ZnAl$_{4}$Sb$_{4}$S (space group No. 160) by ML-r²SCAN -> electronic permittivity by r2SCAN 9.3
film of Ag(001) on CaWO$_{4}$(001) (scheelite structure) by ML-r2SCAN+rVV10 with HSE06 band edges -> electron barrier 0.98 eV
Rb$_{3}$Ca$_{2}$UO$_{6}$ (space group No. 12) by ML-r2SCAN+rVV10 -> mean lattice thermal conductivity with one isotope of each element at 300 K by the Boltzmann equation in r2SCAN 4.4 W/(m K)
amorphous TiO$_{2}$/SiGe by ML-r2SCAN with hybrid band edges (remark: a learned potential made the glass; this method failed a lab check) -> electron barrier 0.42 eV
MgV$_{13}$Zn$_{6}$MoO$_{29}$ (space group No. 38) by ML-r2SCAN+U (remark: without LO-TO splitting) -> highest zone-center phonon 692 cm-1
Fm-3m LiI(100) on Cm ScAl3N4(010) [wurtzite (11-20)] by ML-r2SCAN+rVV10 with HSE06 band edges -> valence offset (film less substrate) 0.11 eV
CsGeAsCl$_{6}$ (space group No. 149) by ML-r2SCAN and r2SCAN+rVV10 -> static dielectric constant 12.6
Sc3Ir7P4 (space group C2/m) by ML-r²SCAN -> shear modulus 99 GPa